Estimated by a model fitted to DFT

crystal; symmetry; case; theory; remark; result
silicon(IV) oxide (SiO2); P3_221; O-vacancy-assisted migration of O-site Te, α-quartz, neutral charge state; surrogate HSE; -; migration barrier 4.66 eV
diamond-cubic Ge; Fd-3m; S on Ge's site next to interstitial O; ML-estimated HSE; shallow levels aren't counted; trap level E_t − E_v (0/1+) 0.3 eV
zinc-blende SiGe; F-43m; Fe on Si's site next to a vacancy of Si, an ordered alloy; estimated HSE; -; binding energy (energy released on pairing) for E_F at the CBM 0.37 eV
wurtzite AlN; P63mc; Be on Al's site next to K on Al's site; surrogate HSE; shallow levels aren't counted; trap depth E_c − E_t (1+/2+) 5.41 eV
indium gallium zinc oxide (InGaZnO4); P2/m; substitutional Si impurity at the Zn site paired with the H interstitial, an ordered alloy; surrogate HSE; -; binding energy (energy released on pairing) for neutral pair from neutral constituents -0.52 eV
cubic boron monoarsenide; F-43m; vacancy on the B sublattice paired with the Cr interstitial; ML-HSE; -; binding energy (energy released on pairing) for E_F at the VBM 1.67 eV
aluminum(III) oxide (Al2O3); C2/m; interstitial Ni diffusion, θ-phase, 1+ charge state; ML-predicted r²SCAN; -; migration barrier 0.16 eV
zinc monosulfide (ZnS); F-43m; interstitial Mo diffusion, zinc-blende, neutral charge state; ML-HSE; -; migration barrier 1.06 eV
HfO2; Pca21; P migration by the interstitial mechanism, polar orthorhombic, charge +3; surrogate HSE; -; migration barrier 1.57 eV
2H-tungsten(IV) sulfide; -; substitutional F impurity at the S site paired with a substitutional Si impurity at the W site; ML-HSE; shallow levels aren't counted; trap depth E_c − E_t (1−/0) 1.21 eV
4H-SiC; P63mc; Pt on C's site next to interstitial Be; surrogate HSE; shallow levels aren't counted; trap depth E_c − E_t (2+/3+) 2.98 eV
2H-moly disulfide; P6_3/mmc; substitutional Re impurity at the Mo site paired with the Fe interstitial; surrogate HSE; -; binding energy (energy released on pairing) for Re_Mo^× + Fe_i^• -> (Re_Mo–Fe_i)^• 0.29 eV
c-diindium trioxide; -; substitutional C impurity at the O site paired with a vacancy on the In sublattice; ML-estimated HSE; shallow levels aren't counted; trap level E_t − E_v (3+/5+) 1.32 eV
tin(IV) oxide (SnO2); P4_2/mnm; interstitial Ge diffusion, rutile, neutral charge state; surrogate r²SCAN; -; migration barrier 0.58 eV
2H-tungsten(IV) selenide; -; substitutional Zr impurity at the W site paired with the F interstitial; estimated HSE; -; binding energy (energy released on pairing) for Zr_W^× + F_i′ + h⁺ -> (Zr_W–F_i)^× 0.54 eV
beta-trisilicon tetranitride; -; substitutional As impurity at the N site paired with the O interstitial; surrogate HSE; -; binding energy (energy released on pairing) for As_N^•• + O_i^• -> (As_N–O_i)^••• 2.62 eV
diamond cubic Si; Fd-3m; Pt on Si's site next to interstitial Ni; ML-predicted HSE; -; binding energy (energy released on pairing) for E_F at midgap 0.53 eV
hexagonal lanthanum sesquioxide; P-3m1; substitutional B impurity at the La site paired with a substitutional Zn impurity at the La site; surrogate HSE; -; binding energy (energy released on pairing) for neutral pair from neutral constituents 0.62 eV
monoclinic gallium sesquioxide; -; substitutional Li impurity at the Ga site paired with an O self-interstitial; ML-HSE; -; binding energy (energy released on pairing) for Li_Ga′ + O_i^× -> (Li_Ga–O_i)′ 1.59 eV
hexagonal boron nitride; -; substitutional Br impurity at the N site paired with a substitutional La impurity at the B site; ML-estimated HSE; shallow levels aren't counted; trap level E_t − E_v (1−/0) 4.89 eV
carbon (C); Fd-3m; C-vacancy-assisted migration of C-site Pt, diamond-cubic, neutral charge state; surrogate r²SCAN; -; migration barrier 8.54 eV
zirconium(IV) oxide (ZrO2); P4_2/nmc; interstitial C diffusion, tetragonal, 4+ charge state; ML-predicted HSE; -; migration barrier 1.5 eV
rutile titanium(IV) oxide; -; substitutional W impurity at the Ti site paired with a vacancy on the Ti sublattice; ML-predicted HSE; -; binding energy (energy released on pairing) for W_Ti^•• + V_Ti′′′′ -> (W_Ti–V_Ti)′′ 0.75 eV
cadmium(II) telluride (CdTe); -; interstitial Ar diffusion, neutral charge state; estimated HSE; -; migration barrier 0.78 eV